{"formula": "monoclinic HfV3Co3Sn2O18", "sg": "P21/m, monoclinic", "xc": "ML-r²SCAN+U shifted to the HSE06 gap", "direct absorption edge (α = 10 μm⁻¹) [eV]": 3.59}